Predictions of a model fitted to DFT for possibly hypothetical materials.

compound & theory & remark & result \\
\hline
InGaAs (68.75% In)/In0.5Al0.5As0.0625P0.9375 heterojunction, coherently strained to (110)-oriented GaAs & ML-HSE06 with spin–orbit coupling & this method failed a lab check & VBO (In0.6875Ga0.3125As − In0.5Al0.5As0.0625P0.9375) 1.0 eV \\
GaSb/In0.1875Al0.8125As0.1875Sb0.8125 heterojunction, coherently strained to (001)-oriented GaSb & ML-HSE06 with spin–orbit coupling & this method failed a lab check & VBO (GaSb − In0.1875Al0.8125As0.1875Sb0.8125) 0.4 eV \\
ZnCdSe (37.5% Zn)/InP heterojunction, coherently strained to (001)-oriented InAs & ML-HSE06 with spin–orbit coupling & this method failed a lab check & VBO (Zn0.375Cd0.625Se − InP) -0.4 eV \\
In0.25Ga0.75As0.1875Sb0.8125/In0.875Al0.125As0.75P0.25 on GaAs(001) & ML-HSE06 with spin–orbit coupling & this method failed a lab check & VBO (In0.25Ga0.75As0.1875Sb0.8125 − In0.875Al0.125As0.75P0.25) 1.0 eV \\